Approximate values from a learned model for possibly hypothetical materials (not simulated directly)

Ra3P5H11C4Cl4 (P-1) was studied in ML-r2SCAN+rVV10, where its hole mass equals 4 m_e.
Within ML-r2SCAN+U, the lanthanum titanium tungsten oxide La5TiWO12 (P-1, no. 2) is found to have a hole mass of 15 m_e.